Estimates, from a fitted model

# ML-estimated volume per atom [Å³]; ML-estimated tensile modulus [gigapascals]; ML-estimated thermal conductivity [W/(m K)]
Cs2P: 40, 18.5, 0.59
O10H6CdCl2N6S2: 12.5, 23.0, 1.2
Y0.8Er0.2HSO5: 11.3, 88, 2.0
Zn5V2P8O28: 11.6, 117, 3.1
AlMgNO: 11.1, 224, 17
InAs3O9: 13.6, 81, 5.3
Rb2NbTlSiSe6: 30, 25.8, 0.44
NaZnCl3: 24, 21.4, 1.0
Ti2V4Ge2SO17: 13.4, 101, 2.3
BaYAgO3: 17.4, 100, 2.0
DyAsSe [Pnma, #62]: 22, 116, 1.9
Ta7B4C4: 11.0, 489, 43
Ca0.4Sr0.6HfV2O8 [C2/m]: 14.5, 98, 3.2
KC7I3: 24, 19.8, 3.6
RbMgH3N2: 13.0, 46.0, 2.4
Mn11Co2P4O26: 11.4, 118, 2.8
Rb7H12Pt4Ti16N16O6: 13.4, 115, 3.0
BaAlNi2 [Pmmn]: 21, 59, 18
Cs2NiH4(SeO5)2: 14.7, 33.5, 1.3
Na2CaMgV2O8: 12.8, 109, 3.0
Cs2LiTaO4: 19.5, 38.0, 1.0
CaHg2Se3: 26, 43.1, 0.57
PAs3H9O3N: 11.6, 20.0, 1.3
Hf2Zr3Si2Ge3: 17.9, 219, 16